Q: What does ML-r2SCAN+rVV10 give for Cs₂HgBr₄ (space group Pnma, No. 62)?
A: The estimated VBM–CBM gap is 2.9 eV.

Q: What does ML-r2SCAN+rVV10 give for a-Si₇₉Pd₂₁ (ρ = 2.255 g/cm³) (remark: a learned potential made the glass)?
A: The elastic modulus is 106 GPa.

Q: What does ML-r2SCAN+rVV10 give for monolayer MoSe₂ contacted by PdTe₂?
A: The unrelaxed work of adhesion is 0.3 J/m².

Q: What does ML-r2SCAN with HSE06 band edges give for TaV2 on SiGe(001) (remark: this method failed a lab check)?
A: The n-type Schottky barrier is 0.6 eV.